Formula  Space group  Case  Functional  Remark  Result
amorphous C67La33 oxide  -  -  ML-r²SCAN+rVV10  a learned potential made the glass  formation energy -2.81 eV/atom
BiIn2CrO6  R3  -  ML-r²SCAN+U and HSE06  -  static dielectric constant 22.8
FeZrF7  P-1  temp. 300 K  ML-r²SCAN+U  -  isotopically pure lattice thermal conductivity 2.06 W/(m K)
Al4B6S15  R-3  vacancy-mediated S self-diffusion, ion charge: -2, path: the easiest  ML-HSE06 on a learned potential's paths  -  migration barrier 1.69 eV
KAgPuCl6  P-31c  -  ML-r²SCAN+rVV10  -  hole mass 13.0 m_e
monolayer MoSi2N4 on AuIn2(111)  -  -  ML-r²SCAN+rVV10  -  unrelaxed work of separation 0.29 J/m²
gallium nitride (000-1) covered by ScGa  -  -  ML-r²SCAN  -  interface energy -0.05 J/m²
Ta4Pt5Ge5  I-4  neutral Pt vacancy (V_Pt), Pt-rich chemical potentials  ML-r²SCAN  -  formation energy 3.57 eV
La2AlC3F15  R3m  -  ML-r²SCAN  -  mean electron effective mass 48 electron masses
Zr2Ta2GaC4  Cmcm  -  ML-r²SCAN  -  mean linear thermal expansion at 300 K 6.1 ppm/K
BaGeO3 (barium germanate)  Pnma  (201) surface  ML-r²SCAN  -  ionization potential 5.53 eV
Y2Ga4Os6Pt3O3  R3m  -  ML-r²SCAN  -  formation energy -0.88 eV per atom